Surrogate-model predictions

According to estimated hybrid DFT (HSE06), Hf on Ga's site next to Mg on Ga's site in wurtzite GaN (P63mc) has a complex binding energy (isolated defects minus complex) for E_F at the CBM of 0.54 eV.
According to estimated hybrid DFT (HSE06), a niobium dopant on a hafnium site neighboring a carbon interstitial in monoclinic HfO2 has a complex binding energy (isolated defects minus complex) for E_F at midgap of 0.3 eV.
At the estimated hybrid DFT (HSE06) level, a carbon dopant on an oxygen site neighboring a cadmium dopant on a silicon site in alpha-quartz SiO2 (P3_221, #154) shows a complex binding energy (isolated defects minus complex) for (C_O–Cd_Si)[0] from C_O[0] + Cd_Si[0] of 5.35 eV.